These calculated values have been blurred a little, so none is exact

{"formula": "monoclinic HfO2", "sg": "P21/c", "case": "Zr on Hf's site next to interstitial O", "xc": "approximate HSE06", "binding energy with the Fermi level at the conduction band's bottom [eV]": -0.39}